Estimated by a model fitted to DFT

## cubic C in Fd3̄m, cubic, V_C-Clᵢ pair
estimated HSE06 results
binding energy of the complex (positive = bound) for V_C⁰ + Clᵢ⁺ -> (V_C-Clᵢ)⁺: 6.38 eV